Properties predicted by machine learning for real and hypothetical materials (not first-principles results)

According to ML-r2SCAN + SOC, Fr3MoH8 (space group I-42m) has a conduction-band spin-splitting constant α of 0.0922 eV Å.

According to ML-r2SCAN + SOC, ClHI2Rb4 (space group P2/m, monoclinic) has a conduction-band spin-splitting constant α of 0.0000 eV Å.

At the ML-r2SCAN + SOC level, Cl2MoOSe (space group Cm, monoclinic) shows a conduction-band spin-splitting constant α of 0.1090 eV Å.

At the ML-r2SCAN + SOC level, Ba4CdMgO12Pa2 (space group Imm2, orthorhombic) shows a conduction-band spin-splitting constant α of 0.1089 eV Å.

At the ML-r2SCAN + SOC level, K2O4V (space group P21/c, monoclinic) shows a conduction-band spin-splitting constant α of 0.0000 eV Å.

At the ML-r2SCAN + SOC level, Rb2H19C27N9O5 (space group P1) shows a conduction-band spin-splitting constant α of 0.0247 eV Å.

At the ML-r2SCAN + SOC level, Br6Cd3Cl6Cs4Sr (space group Pmn21, orthorhombic) shows a conduction-band spin-splitting constant α of 0.0715 eV Å.

At the ML-r2SCAN + SOC level, Ca2ClNaO6 (space group P21, monoclinic) shows a conduction-band spin-splitting constant α of 0.0392 eV Å.

At the ML-r2SCAN + SOC level, GeO5SnSr (space group P-1, triclinic) shows a conduction-band spin-splitting constant α of 0.0000 eV Å.

According to ML-r2SCAN + SOC, C10H15P5Cu2FeI2 (space group P-1, triclinic) has a conduction-band spin-splitting constant α of 0.0000 eV Å.

According to ML-r2SCAN + SOC, glaserite-type O8Rb3V2Y has a conduction-band spin-splitting constant α of 0.0000 eV Å.

According to ML-r2SCAN + SOC, C2KO6Sc (space group R-3, rhombohedral) has a conduction-band spin-splitting constant α of 0.0000 eV Å.

According to ML-r2SCAN + SOC, F4H4O4P2Si8 (space group C2/c, monoclinic) has a conduction-band spin-splitting constant α of 0.0000 eV Å.

At the ML-r2SCAN + SOC level, Rb3Na2ReO6 (space group C2/m) shows a conduction-band spin-splitting constant α of 0.0000 eV Å.

According to ML-r2SCAN + SOC, GeK4SnZn2 (space group Amm2, orthorhombic) has a conduction-band spin-splitting constant α of 0.1248 eV Å.

At the ML-r2SCAN + SOC level, O7Si2Sr3 (space group P212121, orthorhombic) shows a conduction-band spin-splitting constant α of 0.0550 eV Å.